Estimates, from a fitted model

For each compound: ML-estimated thermal conductivity [W/(m K)]; ML-estimated fusion temperature [K]; ML-estimated formation enthalpy [eV atom⁻¹]
BaNd(ClO3)5 1.3 600 -0.80
LiBiTiO4 (P4/nmm, #129) 1.5 1300 -2.38
CGe 536 2000 0.12
TaTlI6 0.49 660 -0.57
Nb1.6V0.4O5 1.9 1500 -2.74
RuAs4 8 1300 -0.31
K4CdBi2 (C222_1, #20) 0.78 820 -0.44
Cs0.98Li0.02Cl 0.75 880 -2.30
CsDySiSe4 0.79 1300 -1.46
Sr0.97Mg0.03CO3 1.2 1300 -2.56
CrAs2 6.4 1300 -0.22
Li2ZnSiO4 6.1 1600 -2.63
LaTi2AgO6 1.5 1800 -3.00
YRh0.94Sb0.06Ga 12 1600 -0.86
HgS0.19Se0.81 0.67 1000 -0.22
ordered AlS0.5Se0.5 (P6_3/mmc, #194) 9 1300 -1.11
CsY(MoO4)2 2.4 1400 -2.53
Ag0.15InTe3HgCu0.85 0.9 930 -0.26
Sc3Ru1.5Os0.5 18 1600 -0.53
Pb0.6Sn0.4S 0.54 1100 -0.52
Ca0.2Fe0.8O 4.0 1700 -1.83
LiY0.95Er0.05F4 5.1 1100 -4.06
Ga0.97In0.03Se 11 1200 -0.85
GeS0.66O0.34 1.6 850 -0.66